| compound | functional | remark | electron barrier [eV] |
|---|---|---|---|
| La4Rh3 on 4H-SiC(0001) | ML-r2SCAN with HSE06 band edges | this method failed a lab check | 1.11 |
| TaNi2–gallium antimonide (001) interface | ML-r2SCAN with HSE06 band edges | this method failed a lab check | 0.42 |
| Ti3Pt on Cd2SeTe(001) | ML-r2SCAN with HSE06 band edges | this method failed a lab check | -0.02 |
| NbIr3–zinc selenide (110) interface | ML-r2SCAN with HSE06 band edges | this method failed a lab check | 0.87 |
| magnesium diboride–AlGaN2 (0001) interface | ML-r2SCAN with HSE06 band edges | this method failed a lab check | 1.64 |
| samarium–3C-SiC (001) interface | ML-r2SCAN with HSE06 band edges | this method failed a lab check; 4f levels left out | 0.47 |
| LaSn3 on diamond(111) | ML-r2SCAN with HSE06 band edges | this method failed a lab check | 4.07 |
| VIr–β-Ga2O3 (-201) interface | ML-r2SCAN with HSE06 band edges | this method failed a lab check | 0.03 |
| AuCu3 on Ge(110) | ML-r2SCAN with HSE06 band edges | this method failed a lab check | 0.59 |
| NiGa–AlGaN2 (10-10) interface | ML-r2SCAN with HSE06 band edges | this method failed a lab check | 1.95 |
| hafnium nitride–O-terminated diamond (001) interface | ML-r2SCAN with HSE06 band edges | this method failed a lab check | 3.87 |
| TiIr–O-terminated diamond (111) interface | ML-r2SCAN with HSE06 band edges | this method failed a lab check | 3.56 |
| Nb3Ga2–gallium nitride (000-1) interface | ML-r2SCAN with HSE06 band edges | this method failed a lab check | 1.06 |
| Ni2Si on GaN(0001) | ML-r2SCAN with HSE06 band edges | this method failed a lab check | 1.08 |
| hafnium digermanide–silicon (001) interface, with interfacial Zn | ML-r2SCAN with HSE06 band edges | this method failed a lab check | 0.36 |
| CaMg2–germanium (110) interface | ML-r2SCAN with HSE06 band edges | this method failed a lab check | 0.54 |
| HfPt3–α-Ga2O3 (0001) interface | ML-r2SCAN with HSE06 band edges | this method failed a lab check | 0.85 |
| CoZn13–zinc telluride (110) interface | ML-r2SCAN with HSE06 band edges | this method failed a lab check | 1.12 |
| MoIr3 on Ge(110) | ML-r2SCAN with HSE06 band edges | this method failed a lab check | 0.50 |
| V2B3–silicon (111) interface | ML-r2SCAN with HSE06 band edges | this method failed a lab check | 0.57 |
| La4Rh3 on ZnS(001) | ML-r2SCAN with HSE06 band edges | this method failed a lab check | 0.68 |
| TaV2 on β-Ga2O3(100) | ML-r2SCAN with HSE06 band edges | this method failed a lab check | 0.24 |
| RhSn–AlGaN2 (000-1) interface | ML-r2SCAN with HSE06 band edges | this method failed a lab check | 2.63 |
| Pd3Sn on H-terminated diamond(110) | ML-r2SCAN with HSE06 band edges | this method failed a lab check | 4.91 |
| Hf5Ge3 on ZnO(000-1) | ML-r2SCAN with HSE06 band edges | this method failed a lab check | 0.10 |
| HfRh3–β-Ga2O3 (001) interface | ML-r2SCAN with HSE06 band edges | this method failed a lab check | 0.24 |
| TaV2–InGaP2 (110) interface | ML-r2SCAN with HSE06 band edges | this method failed a lab check | 0.86 |
| Rh2Sn–cadmium telluride (001) interface | ML-r2SCAN with HSE06 band edges | this method failed a lab check | 0.47 |
| dizirconium silicide–AlGaN2 (0001) interface | ML-r2SCAN with HSE06 band edges | this method failed a lab check | 0.76 |
| erbium monosulfide–β-Ga2O3 (100) interface | ML-r2SCAN with HSE06 band edges | this method failed a lab check; 4f levels left out | 0.07 |
| ErAu–zinc oxide (0001) interface | ML-r2SCAN with HSE06 band edges | this method failed a lab check; 4f levels left out | -0.52 |
| PdSn3–gallium phosphide (001) interface | ML-r2SCAN with HSE06 band edges | this method failed a lab check | 1.28 |